At the ML-r2SCAN level, intermetallic Sc3Sn2Hf2 [Cmmm] shows a cohesive energy per atom of 4.99 eV/atom.
According to ML-r2SCAN+rVV10, B10H17Cl5ORuS2 [P-1] has a ΔE(VB1–VB2) of 0.011 eV.
According to ML-r2SCAN, Sc4CoTe [P21/m] has a cohesive energy with SOC of 4.30 eV/atom.
At the ML-r2SCAN level, intermetallic LaTiSn3 [P6_3/mmc] (remark: probably metallic, and in good metals electrons carry most of the heat) shows a glass limit of κ_lat of 0.567 W m⁻¹ K⁻¹.
According to ML-r2SCAN, intermetallic Y5Cu2Au [I4/mcm] has an E-modulus of 35.9 GPa.
According to ML-r2SCAN, thallium indium sulfide (Tl15In12S5) [Pmm2] has a CIELAB lightness L* of 83.7.
According to ML-r2SCAN, Ir2As2TeSe [P2_1] has an energy span of the magnon dispersion of 137 meV.
At the ML-r2SCAN+U level, MgAs2O4 [I41/a] (at 300 K) shows a percentage contribution of four-phonon processes to the scattering of heat-carrying phonons of 7.3.
At the ML-r2SCAN+U level, gallium rhodium zirconium oxide (GaRhZrO5) [Pbam] shows a magnetic moment of 0.000 μB/atom.
At the ML-r2SCAN level, zinc gallium tantalum nitride (Zn2GaTaN4) [Pbca] shows a longitudinal acoustic velocity of 5.94 km s⁻¹.
According to ML-r2SCAN+rVV10, In2Nd9Sb3N5 [P2/m] has a first (lowest) plasmon energy of 12.9 eV.
According to ML-r2SCAN+rVV10, intermetallic Ba4Bi2Au [I-42d] has a lowest bare plasma energy over all polarisations of 1.21 eV.
According to ML-r2SCAN, scandium zinc boride (Sc3Zn4B4) [Immm] has an interband ε2 at 0.75 eV of 29.4.
According to ML-r2SCAN, indium iridium silicide (In3Ir5Si2) [P4/mbm] has an imaginary permittivity ε″ at 633 nm of 15.0.
According to ML-r2SCAN+U, a neutral missing O atom in lithium nickel oxide (Li2NiO2) [P-3m1] has a net magnetic moment of the vacancy supercell relative to the pristine supercell of 0.004 Bohr magnetons.
At the ML-r2SCAN shifted to the HSE06 gap level, niobium aluminum chromium selenide (NbAl6Cr2Se13) [P1] shows a predicted absorption edge offset above Eg of 0.107 eV.
At the ML-r2SCAN level, Ge2Os3Pd4Pt3 [P-3m1] shows a dip reflectance of 57.3 %.
At the ML-r2SCAN level, intermetallic V8Al4Cr [C2/m] shows an interband ε2 at 1.5 eV of 30.0.
According to ML-r2SCAN, copper zinc sulfide (Cu4Zn3S) [I4/mmm] has a plasmonic quality factor −ε1/ε2 at 633 nm of 0.48.
At the ML-r2SCAN level, mercury barium oxide (HgBa3O4) [Pmn2_1] (at 300 K) shows a lattice thermal conductivity κL for 100 nm grains of 1.42 W m⁻¹ K⁻¹.
According to ML-r2SCAN+rVV10, cadmium(0001) in contact with lanthanum oxybromide (001) (remark: this method failed a lab check) has a Young–Dupré contact angle of 113 °.
According to ML-r2SCAN+rVV10, intermetallic BaEuV4 [Pm] has a reflectance (λ = 450 nm) of 52.4 %.
According to ML-r2SCAN+rVV10, a film of terbium monotelluride (100) (Fm-3m) on osmium(10-11) (P6_3/mmc) has a shortest distance across the interface of 2.70 Å.
According to ML-r2SCAN+U+rVV10 shifted to the HSE06 gap, sodium lithium titanium chloride (NaLi2TiCl6) [P-1] has a n(589 nm) of 1.77.